{"formula": "Ga1 O4 Ta1", "sg": "P2/c", "xc": "ML-DFT (r2SCAN)", "predicted dE_g/d ln V [eV]": -4.10}